Estimates, from a fitted model

# ML-estimated enthalpy of formation [eV/atom]; ML-estimated highest zone-centre phonon frequency [cm⁻¹]; ML-estimated average volume per atom [Å³]
Zn3Bi2 is -0.02 180 26
La₃Mn₂₂ is -0.05 290 15.6
Si₂V₂O is -1.12 590 12.3
PdC₂Cl₂O₄ is -0.96 1800 17.1
Ga₇S₁₀ is -1.07 410 21
Sb₂Te₂.₀₉Se₀.₉₁ is -0.15 170 30
Eu3Ni5 is -0.26 210 17.8
HoPt₄I is -0.77 210 19.3
Na3GaH6 (P21/c) is -0.17 1700 12.7
Cs₃Na(CrO₄)₂ is -2.10 930 19.1
Nd3SO7 is -3.20 1000 14.1
Zn₂Co is -0.10 270 13.8
Ce₂MnTe₄S₂ is -1.33 290 27
NCl₄ is 0.05 1100 25
K₂CuBr₄ is -1.39 250 32
CaAlTiO₄F is -3.49 850 11.5